Machine-learning estimates, not calculations

[estimated HSE06] cubic BAs, pair made of a Si-on-B substitution and a Zr-on-B substitution: pair binding energy for neutral pair from neutral constituents (energy cost of separating the pair) = -0.18 eV
[estimated HSE06] 4H-SiC (space group P63mc), In on C's site next to interstitial F: pair binding energy for (In_C–F_i) (q = 0) formed from In_C (q = +1) + F_i (q = -1) (energy cost of separating the pair) = 1.58 eV
[estimated HSE06] β-Ga2O3, pair made of an Al-on-Ga substitution and a N-on-O substitution: pair binding energy for (Al_Ga–N_O) (q = +2) formed from Al_Ga (q = 0) + N_O (q = +2) (energy cost of separating the pair) = -0.32 eV
[ML-HSE06] diamond (C), pair made of S at a substitutional site and a Cr interstitial defect: pair binding energy for (S_C–Cr_i) (q = -1) formed from S_C (q = 0) + Cr_i (q = -1) (energy cost of separating the pair) = 3.34 eV
[surrogate HSE06] alpha-quartz SiO2, pair made of an Ag-on-Si substitution and a Sc-on-Si substitution: pair binding energy for (Ag_Si–Sc_Si) (q = -3) formed from Ag_Si (q = -2) + Sc_Si (q = -1) (energy cost of separating the pair) = -1.03 eV
[ML-HSE06] hafnon (HfSiO4), pair made of an Ag-on-Hf substitution and an Al-on-Hf substitution: pair binding energy for (Ag_Hf–Al_Hf) (q = -4) formed from Ag_Hf (q = -3) + Al_Hf (q = -1) (energy cost of separating the pair) = -0.63 eV
[ML-HSE06] sapphire (Al2O3), pair made of a Zn-on-Al substitution and a Be interstitial defect: pair binding energy for Fermi energy at the valence band edge (energy cost of separating the pair) = -0.14 eV
[ML-predicted HSE06] diamond cubic Si (space group Fd-3m), S on Si's site next to interstitial F: pair binding energy for neutral pair from neutral constituents (energy cost of separating the pair) = 1.86 eV
[surrogate HSE06] monoclinic ZrO2 (space group P21/c), Be on Zr's site next to La on Zr's site: pair binding energy for neutral pair from neutral constituents (energy cost of separating the pair) = 1.79 eV
[ML-HSE06] baddeleyite-type HfO2, pair made of a Nb-on-Hf substitution and a Ti-on-Hf substitution: pair binding energy for neutral pair from neutral constituents (energy cost of separating the pair) = 0.35 eV
[ML-HSE06] ZnO (zinc oxide), pair made of a F-on-O substitution and a N-on-O substitution: pair binding energy for Fermi energy at mid-gap (energy cost of separating the pair) = 0.45 eV
[ML-estimated HSE06] BN (space group No. 216), pair made of a Hf-on-B substitution and a Mo-on-B substitution: pair binding energy for (Hf_B–Mo_B) (q = 0) formed from Hf_B (q = 0) + Mo_B (q = 0) (energy cost of separating the pair) = 2 eV
[ML-HSE06] beta-Si3N4, pair made of an Al-on-Si substitution and a Fe-on-Si substitution: pair binding energy for neutral pair from neutral constituents (energy cost of separating the pair) = 0.53 eV
[surrogate HSE06] cubic ZnS, pair made of an Ag-on-Zn substitution and a Li interstitial defect: pair binding energy for (Ag_Zn–Li_i) (q = 0) formed from Ag_Zn (q = -1) + Li_i (q = +1) (energy cost of separating the pair) = 0.75 eV
[ML-HSE06] GaN (gallium nitride), pair made of a Cl-on-N substitution and a Mn-on-Ga substitution: pair binding energy for Fermi energy at the conduction band edge (energy cost of separating the pair) = 1.19 eV
[surrogate HSE06] rhombohedral LaAlO3, pair made of a Cl interstitial defect and a Cu interstitial defect: pair binding energy for (Cl_i–Cu_i) (q = +3) formed from Cl_i (q = +1) + Cu_i (q = +2) (energy cost of separating the pair) = 0.13 eV